1L arsenene on a HfN(100) electrode was studied in ML-r2SCAN+rVV10 with HSE06 band edges (remark: this method failed a lab check), where its n-type SBH equals 0.44 eV. Ir15Ni5Co12In4Ce (R3m, No. 160) was studied in ML-r2SCAN meta-GGA, where its plasma frequency equals 2.79 eV. The (112) surface of Mn2ZnH28Ir3Ru6 (I41md) was studied in ML-r2SCAN meta-GGA, where its specific surface energy equals 0.71 J m⁻². Within ML-r2SCAN with HSE06's shift, amorphous Ti48Nb27Cr25 oxide (remark: a learned potential made the glass; this method failed a lab check) is found to have a predicted optical band gap (Tauc) of 3.86 eV. Within ML-r2SCAN meta-GGA, YSI (F-43m, No. 216) is found to have a me* of 0.81 m_e. Within ML-optB86b-vdW, Si2S3Cl2 (C2/m, No. 12) is found to have a predicted band gap of 3.19 eV. GaAs0.875P0.125/AlAs0.75P0.25 on GaAs(110) was studied in ML-HSE06 with spin–orbit coupling (remark: this method failed a lab check), where its electron barrier from GaAs0.875P0.125 into AlAs0.75P0.25 equals -0.03 eV. Within ML-HSE06 hybrid DFT, a Si-for-Ga substitution in AlGaZnTe4 (I-4, No. 82) (remark: further charges may be stable) is found to have an ε(+/0) − Ev of 1.59 eV. Within ML-RPBE, the (1 0 1) surface of PdNi (P4/mmm, No. 123) is found to have an OH adsorption energy (RPBE) of 0.21 eV. Within ML-r2SCAN+rVV10, SnIrRhSe (Pmn2_1, No. 31) is found to have a predicted band gap of 0.00 eV. The (10-10) surface of CuCa3Sr3Sb2 (P-62m, No. 189) was studied in ML-r2SCAN meta-GGA, where its WF equals 2.36 eV. Hf0.41Si0.36Nb0.23O1.1N0.68 glass was studied in ML-r2SCAN+rVV10 (remark: a learned potential made the glass), where its energy of formation ΔEf equals -2.47 eV per atom.